Estimated by a model fitted to DFT

formula  symmetry  system  functional  result
monoclinic HfO2  -  1NN complex of one C atom in place of a host O atom with a single Fe interstitial  ML-estimated HSE06  binding energy of the -1 complex 1.46 eV
zinc-blende ZnS  -  V_S defect as a nearest neighbour of Li occupying one Zn site  ML-HSE06  E_B (neutral) 2.07 eV
3C-GaP  -  F on P's site next to W on Ga's site  surrogate HSE06  binding energy (Fermi level at mid-gap) 1.02 eV
zinc-blende GaAs  -  nearest-neighbour configuration of Ga substituting for As and Ti occupying one Ga site  ML-estimated HSE06  neutral complex dissociation energy 1.05 eV
θ-Al2O3  -  F_i defect and the Te-on-O substitution on neighbouring sites  surrogate HSE06  energy released by the reaction Te_O(+1) + F_i(-1) → Te_O–F_i(0) 1.54 eV
3C-SiC  F-43m  first-neighbour pair formed by the Al-on-Si substitution and one F atom in place of a host Si atom  estimated HSE06  binding energy (positive if they attract) (Fermi level at the valence band's top) 1.33 eV
diamond-cubic Ge  Fd-3m  complex of Be at a Ge site and P replacing a Ge atom  ML-estimated HSE06  binding energy (positive if they attract) (Be_Ge(-2) + P_Ge(+1) → Be_Ge–P_Ge(-1)) 0.74 eV
Hf0.5Zr0.5O2 in hafnia's polar orthorhombic form, with Hf and Zr in alternate (001) planes  -  Ca_Hf-Si_Hf complex  ML-predicted HSE06  pair binding energy for a Fermi level at the host's own trapped hole's level 0.65 eV